Approximate values: calculated results with some random noise added.

For a defect pair of In-site Si and a vacancy on the In sublattice (Si_In–V_In) in bixbyite In2O3 (Ia-3, No. 206), the binding energy (> 0 is attractive) for neutral defects at the approximate HSE06 level of theory is about 1.9 eV.
Our approximate r2SCAN+rVV10 with HSE06 band edges estimate of the n-type Schottky barrier height for B2 TiTc(100) on top of defect chalcopyrite ZnIn2Te4(100) (remark: this method failed a lab check: a barrier's change between two metals on one substrate) is 1.67 eV.
In this work, the change in electron Schottky barrier height for the Si0.5Ge0.5/amorphous Ti0.50(Si,Ge)0.50 interface (sample 15) with Sn in place of Si at site 1 of layer 3 (neighboring atoms: 2 Ge and 2 Si) at the approximate r2SCAN (VASP, relaxed) level is 0.07 eV.
Checked the approximate r2SCAN lowest calculated energy vs. the NN pair (charge -1, separation 4.16 Å) for a defect pair of O-site N and Al-site Y (N_O–Y_Al) in α-Al2O3 (R-3c, No. 167) and got about -0.2 eV.
Density functional theory with approximate r2SCAN with hybrid band edges puts the conduction band discontinuity ΔE_c (positive if higher in Si0.6Hf0.4O1.71N0.19) for the amorphous Si0.6Hf0.4O1.71N0.19–Si3Ge interface (remark: a learned potential made the glass; this method failed its lab check) at 2.85 eV.
Question: For a defect pair of Y-site Al and Y-site Zr (Al_Y–Zr_Y) in bixbyite Y2O3, what is the acceptor level (0/-1) below E_c in approximate HSE06? Answer: about 0.53 eV.
Our approximate r2SCAN estimate of the ΔE_seg (GaSb bulk → interface) for substitutional Al on the Ga site at the InAs/GaSb(001) interface (impurity sheet density 0.66×10¹⁴ cm⁻²) is 0.0 eV.
